{"formula": "triclinic NbAl2Ga16Ge2Bi7S39", "sg": "#2", "case": "temperature: 300", "xc": "ML-r2SCAN+D4", "directionally averaged lattice thermal conductivity κl at 300 K for a monoisotopic composition (Peierls–Boltzmann equation, r2SCAN) [W m-1 K-1]": 1.32}
{"formula": "orthorhombic SrCa2Ti2F14", "sg": "#29", "case": "at 300 K", "xc": "ML-r²SCAN", "lattice thermal conductivity without isotope scattering [W m-1 K-1]": 0.83}